Values estimated by a neural network for known or invented materials:

Within ML-r2SCAN+rVV10, amorphous Ge₀.₄₄Te₀.₄₄P₀.₁₂ (remark: a learned potential made the glass) is found to have a density of 5.3 g/cm³. Within ML-HSE06 with spin–orbit coupling, the InP–Al₀.₇₅Ga₀.₂₅As₀.₅Sb₀.₅ heterointerface on a (001) InP substrate (remark: this method failed a lab check) is found to have a hole barrier from the first layer into the second of -0.5 eV. Within ML-r²SCAN, Nd3TaN4 (C2/c) is found to have a phonon-limited resistivity at 300 K of 50 μΩ cm. Within ML-HSE06+D3, tetragonal Sn₄Mg₃CaAs₈ (I-42d) is found to have a predicted band gap of 1.2 eV. the polar orthorhombic hafnia-type ZrO₂(100)/Bi(0001) interface was studied in ML-r2SCAN+rVV10 (remark: this method failed a lab check), where its work of separation equals 0.4 J/m². monoclinic Zn₄CO (P2₁) was studied in ML-r2SCAN, quasi-harmonic to first order, where its mean linear thermal expansion at 300 K by r2SCAN equals 13 10⁻⁶/K. Within ML-r2SCAN with HSE06 band edges, N on O's site in Y6TeO12 (R-3) (remark: further charges may be stable) is found to have a transition level above valence band (+1/0) of 1.2 eV. Within ML-r²SCAN, a tetragonal La₄HfAs₂(210) slab (P4₂/mnm) is found to have a surface energy of 0.9 J/m2.